Sr3Cr2O7 (I4/mmm); ML-r2SCAN; modulus of rigidity (G) 85 GPa
CaZnP2O7 (P-1), interstitial gallium atom, in the growth that favours it most; ML-r2SCAN with HSE06 band edges (remark: further charges may be stable); defect formation energy E^f for a mid-gap Fermi level 2.92 eV
Sr4TiNi4P8Pd3 (Pmmm); ML-r2SCAN; enthalpy of formation -0.94 eV per atom
Pt2NiB2 (P-3m1); ML-r2SCAN; estimated Eg 0.00 eV
P63/mmc Co(10-11) on Fm-3m CaS(100); ML-r2SCAN+rVV10 with HSE06 band edges (remark: this method failed a lab check); ΦBn 0.77 eV
AlGaAs (87.5% Al)–GaPSb (37.5% Sb) heterointerface on a (001) GaAs substrate; ML-HSE06 + SOC (remark: this method failed a lab check); ΔEc (GaP0.625Sb0.375 relative to Al0.875Ga0.125As) 0.21 eV
BaGeO3 (P21), (101)-oriented surface; ML-r2SCAN; r²SCAN adsorption energy of H2O -0.97 eV
K3YTl2Te6 (C2/m); ML-HSE06; estimated Eg 0.29 eV